Machine-learning estimates for possibly hypothetical materials (not first-principles results)

With ML-DFT-r2SCAN, we obtain for glassy SiSe (atomic ratio Si:Se = 57:43) (remark: a learned potential made the glass) a total dielectric constant (electronic + ionic) of 8.7.
Calculations on a-P0.6Ga0.4O2.1 on top of GaN with ML-r2SCAN with hybrid band edges (remark: a learned potential made the glass; this method failed a lab check) yield a conduction band offset (P0.6Ga0.4O2.1 relative to GaN) of 3.23 eV.
Calculations on Hf3SnO2(TaO4)4 (C2/m) with ML-DFT-r2SCAN yield an estimated bandgap of 3.66 eV.
With ML-DFT-r2SCAN, we obtain for BaCa4O5 (I4/m) a static dielectric constant κ of 22.7.